Predictions of a model fitted to DFT for materials that may not exist (not simulated directly)

ML-r2SCAN+rVV10 run on melt-quenched amorphous Si-Sn-P-O (cation ratio Si:Sn:P = 44:41:15) (remark: a learned potential made the glass) finished: density = 3.83 g/cm³
ML-r2SCAN run on amorphous titanium-molybdenum-zirconium (74 at.% Ti, 18 at.% Mo and 8 at.% Zr) (remark: a learned potential made the glass) finished: density = 5.77 g/cm³
ML-r2SCAN+rVV10 run on amorphous B77Y19Mg4 oxide (remark: a learned potential made the glass) finished: density = 2.93 g/cm³
ML-r2SCAN run on melt-quenched amorphous cobalt-silicon-boron-phosphorus (49 at.% Co, 8 at.% Si, 25 at.% B and 18 at.% P) (remark: a learned potential made the glass) finished: density = 6.63 g/cm³
ML-r2SCAN+rVV10 run on melt-quenched amorphous Sn-In-Al-Hf-O (cation ratio Sn:In:Al:Hf = 52:30:13:5) (remark: a learned potential made the glass) finished: density = 6.52 g/cm³
ML-r2SCAN+rVV10 run on melt-quenched amorphous P-Al-Ge-Ti-O (cation ratio P:Al:Ge:Ti = 30:28:24:18) (remark: a learned potential made the glass) finished: density = 3.08 g/cm³
ML-r2SCAN+rVV10 run on amorphous Sb58Se35Te7 (remark: a learned potential made the glass) finished: density = 5.68 g/cm³
ML-r2SCAN+rVV10 run on melt-quenched amorphous Sn-Ga-Zn-In-O (cation ratio Sn:Ga:Zn:In = 57:27:9:7) (remark: a learned potential made the glass) finished: density = 6.28 g/cm³
ML-r2SCAN+rVV10 run on amorphous Ge20Sb15Te65 (remark: a learned potential made the glass) finished: density = 5.62 g/cm³
ML-r2SCAN+rVV10 run on melt-quenched amorphous In-Ga-Ta-Ti-O (cation ratio In:Ga:Ta:Ti = 50:35:10:5) (remark: a learned potential made the glass) finished: density = 6.43 g/cm³
ML-r2SCAN+rVV10 run on amorphous As24Ge17Te59 (remark: a learned potential made the glass) finished: density = 5.31 g/cm³
ML-r2SCAN+rVV10 run on melt-quenched amorphous Zn-Te-Zr-O (cation ratio Zn:Te:Zr = 49:34:17) (remark: a learned potential made the glass) finished: density = 5.51 g/cm³